| formula | space group | case | functional | remark | donor level (0/+1) above E_v [eV] |
|---|---|---|---|---|---|
| CsHf₂NO₃ | Imm2, No. 44 | interstitial H atom | ML-HSE06 | further charges may be stable | 3.33 |
| ZnB2C2 | Cmce | Al on Zn's site | ML-HSE06 | further charges may be stable | 1.59 |
| LuNbO₄ (lutetium niobate) | C2/c, No. 15 | Ta incorporated on the Lu sublattice | ML-r2SCAN with HSE06 band edges | further charges may be stable | 4.49 |
| Ca₃N₃V | Cmcm, No. 63 | interstitial H atom | ML-r2SCAN with HSE06 band edges | further charges may be stable | 0.96 |
| Ra2U3O11 | Cm | U on Ra's site | ML-r2SCAN with HSE06 band edges | further charges may be stable | 3.18 |
| Ba3Ti2O7 | Fmm2 | Br on O's site | ML-r2SCAN with HSE06 band edges | further charges may be stable | 3.63 |
| MgO (magnesium oxide) | P6₃mc, No. 186 | F incorporated on the O sublattice | ML-DD-RSH-CAM | further charges may be stable | 7.11 |
| ScSe₃Si | R3̄, No. 148 | Os incorporated on the Se sublattice | ML-HSE06 | further charges may be stable | 0.88 |
| ordered HfSe₀.₅S₁.₅ | C2/m, No. 12 | Hf interstitial | ML-HSE06 | further charges may be stable | 1.56 |
| O₄S₃Sr₄ | Pm, No. 6 | O monovacancy | ML-r2SCAN with HSE06 band edges | further charges may be stable | 0.56 |
| SrSn(PO4)2 | C2/c | Cl on O's site | ML-HSE06 | further charges may be stable | 4.40 |
| Ba₂Cs₂O₃ | P2₁/c, No. 14 | O monovacancy | ML-DD-RSH-CAM | further charges may be stable | 3.93 |
| MoNiO₄Sc₂ | P1̄, No. 2 | Fe incorporated on the Ni sublattice | ML-HSE06 | further charges may be stable | 0.81 |
| Cd₂OSe | P3m1, No. 156 | O interstitial | ML-r2SCAN with HSE06 band edges | further charges may be stable | 0.43 |
| Mg₂SnO₄ (magnesium orthostannate) | Imma, No. 74 | interstitial H atom | ML-HSE06 | further charges may be stable | 4.15 |
| HgS (mercury sulfide) | P3₂21, No. 154 | Pm incorporated on the Hg sublattice | ML-r2SCAN+rVV10 with HSE06 band edges | further charges may be stable; 4f levels left out | 2.03 |
| NZP-type BaO₂₄P₆Zr₄ | - | Sm incorporated on the Ba sublattice | ML-HSE06 | further charges may be stable; 4f levels left out | 5.42 |
| As₄Ba₃Ge₂ | C2/c, No. 15 | As monovacancy | ML-DD-RSH-CAM | further charges may be stable | 1.24 |
| As₂₆Ga₂₇N | P1, No. 1 | O incorporated on the N sublattice | ML-HSE06 | further charges may be stable | 0.90 |
| Ca₂O₁₀Si₂SnTi | P1̄, No. 2 | Cr incorporated on the Sn sublattice | ML-HSE06 | further charges may be stable | 1.39 |
| BaMg₂P₂ | P3̄m1, No. 164 | P monovacancy | ML-DD-RSH-CAM | further charges may be stable | 1.94 |
| ordered GaSb₀.₅As₀.₅ | I4̄2d, No. 122 | Ni incorporated on the Ga sublattice | ML-r2SCAN+rVV10 with HSE06 band edges | further charges may be stable | 0.01 |
| AgCuZrTe3 | C2/m | Cu vacancy | ML-r2SCAN with HSE06 band edges | further charges may be stable | 0.01 |
| ordered GeTe₀.₂₅Se₁.₇₅ | P2₁/c, No. 14 | Se-on-Ge antisite defect | ML-r2SCAN with HSE06 band edges | further charges may be stable | 0.46 |
| SrSi7P10 | P1 | Ba on Sr's site | ML-r2SCAN with HSE06 band edges | further charges may be stable | 0.22 |
| CaGeO₃ (calcium metagermanate) | Pnma, No. 62 | Fr incorporated on the Ca sublattice | ML-r2SCAN with HSE06 band edges | further charges may be stable | 1.44 |
| HfO2 | Pnma | F on O's site | ML-HSE06 | further charges may be stable | 4.97 |
| Zn2InAlSeS4 | R3m | In on Se's site | ML-HSE06 | further charges may be stable | 1.36 |
| ordered CdTe₀.₅Se₀.₅ | P3m1, No. 156 | In incorporated on the Cd sublattice | ML-r2SCAN+rVV10 with HSE06 band edges | further charges may be stable | 1.07 |
| Ca₂MoO₅ | C2, No. 5 | O monovacancy | ML-DD-RSH-CAM | further charges may be stable | 5.13 |
| ordered Ge₀.₆₂₅Si₀.₃₇₅O₂ | P3₁21, No. 152 | O monovacancy | ML-HSE06 | further charges may be stable | 2.12 |
| Al₂GaN₃ | Cc, No. 9 | Co incorporated on the Ga sublattice | ML-HSE06 | further charges may be stable | 0.45 |